Predictions of a model fitted to DFT for materials that may not exist

trigonal Mg2Zn13P4Se9 (P321) by ML-G0W0 with spin-orbit coupling => predicted E_gap 1.9 eV
monoclinic Y2Cr4O15 (yttrium chromium oxide) (P2_1/c) by an ML model of an optimally tuned hybrid with spin-orbit coupling => predicted E_gap 4.6 eV
Ba2EuMnO6 (C2/m) by ML-HSE06 => predicted E_gap 1.3 eV
orthorhombic BeIn3As3Te (Pmn2_1) by ML-HSEsol => predicted E_gap 1.1 eV
Ag4O(SO4) (I-4) by ML-DD-r2SCANH with spin-orbit coupling => predicted E_gap 2.1 eV
triclinic Hf2GeN4 (P1) by ML-HSE06 => predicted E_gap 2.3 eV
monoclinic LaB2O4Cl (P2_1) by ML-HSE06 => predicted E_gap 6.7 eV
monoclinic Rb2TeSe4 (C2/m) by ML-HSE06 => predicted E_gap 1.6 eV
tetragonal Ag2(NH3)4SO4 (P-42_1c) by ML-HSE06 => predicted E_gap 4.2 eV
orthorhombic gallium oxyhydroxide (GaO(OH)) (Pnma) by ML-GW (G0W0@r2SCAN) => predicted E_gap 6.4 eV
trigonal TiSi3C4 (P3m1) by ML-HSE06 => predicted E_gap 1.6 eV
rhombohedral RbSn2SbO6 (R3) by ML-HSE06 => predicted E_gap 3.2 eV
monoclinic AuIn2SnSiAs5 (Cm) by ML-HSE06 => predicted E_gap 0.0 eV
triclinic ZnCd2Ag6Ge3Te9S3 (P-1) by ML-HSE06 with spin-orbit coupling => predicted E_gap 0.8 eV
cubic Y3Sb5O12 (I-43m) by ML-HSE06 => predicted E_gap 4.3 eV
orthorhombic SnBrF (Pna2_1) by ML-HSE06 => predicted E_gap 3.9 eV